Rough figures, taken from calculations and perturbed at random

According to approximate HSE06, a N substitutional on O adjacent to a N substitutional on O in rutile GeO2 has an E_bind (energy cost of separating the pair) for N_O⁻ + N_O⁰ → (N_O–N_O)⁻ of 0.24 eV.
According to approximate HSE06, a substitutional As impurity adjacent to a substitutional Al impurity in diamond-cubic Ge in Fd-3m has an E_bind (energy cost of separating the pair) for Al_Ge⁻ + As_Ge⁺ → (Al_Ge–As_Ge)⁰ of 0.05 eV.
According to approximate HSE06, a Ti substitutional on Si adjacent to a Sc substitutional on Si in 4H-CSi in P6_3mc has an E_bind (energy cost of separating the pair) for Fermi level at the conduction band minimum of 0.33 eV.
At the approximate HSE06 level, Co at an interstitial site adjacent to a substitutional C impurity in diamond cubic Si in Fd-3m shows an E_bind (energy cost of separating the pair) for Fermi level at the valence band maximum of -0.58 eV.
At the approximate HSE06 level, a C substitutional on N adjacent to a C substitutional on N in wurtzite AlN (remark: C_N–C_N(+3) may not be converged) shows an E_bind (energy cost of separating the pair) for C_N⁺ + C_N⁺ + h⁺ → (C_N–C_N)³⁺ of 2.83 eV.
According to approximate HSE06, a Zr substitutional on Hf adjacent to a La substitutional on Hf in HfO2 in Pca2_1 has an E_bind (energy cost of separating the pair) for La_Hf⁰ + Zr_Hf⁰ → (La_Hf–Zr_Hf)⁰ of -0.18 eV.
According to approximate HSE06, O at an interstitial site adjacent to H at an interstitial site in β-N4Si3 (remark: the host may rearrange around O_i(-2)) has an E_bind (energy cost of separating the pair) for Fermi level at the conduction band minimum of -0.82 eV.
At the approximate HSE06 level, interstitial O adjacent to a Sn substitutional on In in GaInO4Zn in P2/m (alloy in an ordered configuration) shows an E_bind (energy cost of separating the pair) for neutral defects of 0.11 eV.
According to approximate HSE06, a F substitutional on O adjacent to a B substitutional on Si in HfO4Si in I4_1/amd (remark: the host may rearrange around F_O(-1)) has an E_bind (energy cost of separating the pair) for B_Si⁻ + F_O⁻ → (B_Si–F_O)²⁻ of -0.34 eV.
At the approximate HSE06 level, a N substitutional on O adjacent to a Ca substitutional on Y in C-type O3Y2 shows an E_bind (energy cost of separating the pair) for Ca_Y⁻ + N_O²⁺ → (Ca_Y–N_O)⁺ of 0.61 eV.
At the approximate HSE06 level, Al on Zr's site next to Ta on Hf's site in HfZrO4 in Pc (an ordered alloy) (remark: the host may rearrange around Al_Zr–Ta_Hf(+2); the host may rearrange around Al_Zr(+1)) shows an E_bind (energy cost of separating the pair) for Al_Zr⁺ + Ta_Hf⁺ → (Al_Zr–Ta_Hf)²⁺ of 0.28 eV.
According to approximate HSE06, H at an interstitial site adjacent to a Sn substitutional on In in CuAu-type As2GaIn (alloy in an ordered configuration) has an E_bind (energy cost of separating the pair) for Sn_In⁺ + H_i⁺ + 2 e⁻ → (Sn_In–H_i)⁰ of 0.17 eV.
According to approximate HSE06, H at an interstitial site adjacent to a Be substitutional on Ga in wurtzite GaN has an E_bind (energy cost of separating the pair) for neutral defects of 4.27 eV.
According to approximate HSE06, H at an interstitial site adjacent to a B substitutional on Mg in MgO in Fm-3m has an E_bind (energy cost of separating the pair) for B_Mg⁺ + H_i⁺ → (B_Mg–H_i)²⁺ of 0.73 eV.
According to approximate HSE06, a missing Ge atom adjacent to a Sn substitutional on Ge in zinc-blende GeSi in F-43m (alloy in an ordered configuration) (remark: Sn_Ge–v_Ge(-1) can rearrange into a lower defect; Sn_Ge(0) can rearrange into a lower defect; v_Ge(-1) can rearrange into a lower defect) has an E_bind (energy cost of separating the pair) for Sn_Ge⁰ + v_Ge⁻ → (Sn_Ge–v_Ge)⁻ of 0.49 eV.
At the approximate HSE06 level, a missing Cu atom adjacent to a N substitutional on O in cuprite (Cu2O) shows an E_bind (energy cost of separating the pair) for N_O⁰ + v_Cu⁻ → (N_O–v_Cu)⁻ of 0.06 eV.